Machine-learning estimates, not calculations

4H-SiC in P63mc, Lu_C-Li_i pair / surrogate HSE06 / pair binding energy (Lu_C(0) + Li_i(+1) → Lu_C–Li_i(+1)): 1 eV
Hf0.5Zr0.5O2 in hafnia's polar orthorhombic form, with Hf and Zr in alternate (001) planes, nearest-neighbor pair of a F_i interstitial and Lu on the Zr site / surrogate HSE06 / complex binding energy with E_F at the conduction band's bottom: 0.16 eV
baddeleyite (ZrO2), P replacing an O atom next to a W atom occupying a Zr site / surrogate HSE06 / binding energy for P_O(-1) + W_Zr(+1) → P_O–W_Zr(0): 1.03 eV
β-Ga2O3 in C2/m, rhenium at a gallium site paired with an extra, interstitial lithium atom / ML-estimated HSE06 / charge-neutral pair binding energy: 0.1 eV
monoclinic HfO2, F-on-O substitution and Ni occupying one Hf site on neighbouring sites / estimated HSE06 / binding energy with pair and constituents neutral: 4.62 eV
bulk hexagonal BN, nearest-neighbor pair of a H interstitial and interstitial Be / ML-predicted HSE06 / pair binding energy (Be_i(+2) + H_i(-1) → Be_i–H_i(+1)): 4.12 eV
alpha-quartz SiO2, complex of a Ba_Si substitution and hafnium substituting for silicon / ML-HSE06 / neutral complex dissociation energy: 1.18 eV
alpha-GaN, Ge on Ga's site next to interstitial Mn / estimated HSE06 / binding energy of the +4 complex: -1.64 eV
w-AlN, W on Al's site next to interstitial Fe / estimated HSE06 / binding energy (positive if they attract) (W_Al(-2) + Fe_i(0) → W_Al–Fe_i(-2)): 1.32 eV
cubic Sc2O3 in Ia-3, complex of substitutional phosphorus on the oxygen sublattice and titanium in place of one scandium atom / ML-HSE06 / stabilization energy of the pair in P_O(-1) + Ti_Sc(+1) → P_O–Ti_Sc(0): 1.12 eV
bixbyite In2O3, nearest-neighbor pair of a Cu_i interstitial and Ta replacing an In atom / surrogate HSE06 / binding energy (positive if they attract) (Ta_In(+2) + Cu_i(+1) + e⁻ → Ta_In–Cu_i(+2)): -0.37 eV
α-Al2O3, Ga_O-Nb_Al complex / ML-HSE06 / binding energy (positive if they attract) (Ga_O(-1) + Nb_Al(+1) → Ga_O–Nb_Al(0)): 2.11 eV
zinc-blende InP, nearest-neighbour configuration of a single Sc atom replacing In and the V_In defect / ML-HSE06 / binding energy of the neutral pair: 0.09 eV
2H-MoS2, C_S substitution next to a La_Mo substitution / ML-estimated HSE06 / binding energy of the complex formed via C_S(0) + La_Mo(+1) → C_S–La_Mo(+1): 1.33 eV
diamond, Sb_C-V_C pair / ML-estimated HSE06 / charge-conserving binding energy for Sb_C(+1) + v_C(0) → Sb_C–v_C(+1): 7.89 eV
zinc-blende GaP, vacancy on the phosphorus site next to an extra, interstitial iron atom / ML-estimated HSE06 / stabilization energy of the pair in v_P(+1) + Fe_i(0) → v_P–Fe_i(+1): 1.28 eV
rhombohedral LaAlO3, S on the O sublattice and one S atom in place of a host O atom on neighbouring sites / ML-predicted HSE06 / binding energy (positive if they attract) (S_O(0) + S_O(+2) → S_O–S_O(+2)): 1.21 eV
zinc-blende SiGe, Ga_Si-Na_Ge complex, an ordered alloy / ML-predicted HSE06 / binding energy (positive if they attract) (Ga_Si(-1) + Na_Ge(0) → Ga_Si–Na_Ge(-1)): 0.46 eV
zinc-blende GaSb, 1NN complex of S occupying one Sb site with the V_Sb defect / surrogate HSE06 / binding energy at E_F = the valence band's top: 0.11 eV
diamond cubic Si, Ni_i defect and a single Au atom replacing Si side by side / estimated HSE06 / binding energy (positive if they attract) (between neutral defects): 0.64 eV
B4 ZnO, complex of Cd replacing a Zn atom and Li replacing a Zn atom / estimated HSE06 / binding energy of the 0 complex: 0.63 eV
zinc-blende GaAs, Cd_Ga-Si_Ga pair / ML-HSE06 / charge-neutral pair binding energy: 1.69 eV
2H-WSe2 in P63/mmc, Nb_W-F_i complex / ML-estimated HSE06 / binding energy with pair and constituents neutral: 0.01 eV
diamond-cubic Ge in Fd-3m, complex of interstitial germanium and interstitial lithium / ML-predicted HSE06 / charge-neutral pair binding energy: 0.56 eV